Output of a DFT surrogate for real and hypothetical materials (not calculations)

[ML-r²SCAN with HSE06 band edges] GaNbO₆Sr₂ (I4/m, #87), Li_Sr (remark: further charges may be stable): acceptor ionization energy (1-/0) = 0.7 eV
[ML-r²SCAN+U] B₃FeIn₂Ni₇O₁₆ (P2₁2₁2₁, #19): ΔH_f = -1.8 eV per atom
[an ML model of a dielectric-dependent hybrid+SOC] β-Al0.75Ga1.25O3/β-AlIn0.5Ga0.5O3 on β-Al0.5In0.25Ga1.25O3(−201) (remark: this method failed a lab check): hole barrier from β-Al₀.₇₅Ga₁.₂₅O₃ into β-AlIn₀.₅Ga₀.₅O₃ = -0.3 eV
[ML-r²SCAN+rVV10] V(110) deposited on wolframite-structured MgWO₄(010) (remark: this method failed a lab check): work of interfacial separation per unit area = 1.9 J m⁻²
[ML-r2SCAN] As₂GaNiPt₂ (P6₃/mmc, #194): shear modulus = 39 GPa
[ML-r²SCAN0] Sr2Dy3TaS7O4 (Cmc21) (remark: 4f levels left out): estimated band gap = 3.7 eV
[ML-r2SCAN] melt-quenched amorphous Si₀.₄₈Al₀.₂₈Y₀.₂₄O₁.₇₄ (remark: a learned potential made the glass): energy of formation (E_form) = -3.2 eV per atom
[ML-r²SCAN with HSE06 band edges] As₂CdCl₂ (R-3m, #166), Mn_Cd, at the allowed chemical potentials that minimize its formation energy (remark: further charges may be stable): energy of defect formation with the Fermi level at the gap centre = 0.1 eV
[ML-r2SCAN] a-SiO₂/a-HfO₂ heterostructure with a ternary oxide interlayer of 75 cation% Ac and 25 cation% Ta (remark: a learned potential made the glass; this method failed a lab check; the HfO2 is largely crystalline): ΔVt = -0.50 V
[ML-r2SCAN] Mn₄PtRh₃ (P4/mmm, #123): ΔH_f = -0.5 eV per atom
[ML-r²SCAN with HSE06 band edges] Se10O19 (P42/m), O vacancy, in the growth that favours it most (remark: further charges may be stable): energy of defect formation with the Fermi level at the gap centre = 1.0 eV
[ML-r²SCAN+rVV10] Na2KRuI6 (C2/m): hole effective mass = 4 m0
[ML-r²SCAN+rVV10] Ag₃AlIn₂Se₁₅Zn₉ (P1, #1): K_0 = 61 GPa
[ML-r²SCAN+D3] amorphous Si28Te62Se10 (remark: a learned potential made the glass): estimated band gap (tail states excluded) = 1.4 eV
[ML-r2SCAN] Sn20Bi6Te5O4 (P-3m1): ΔH_f = -0.3 eV per atom
[ML-r2SCAN] Rh, dilute limit of Si doping: solution enthalpy referenced to the pure solute element = -1.6 eV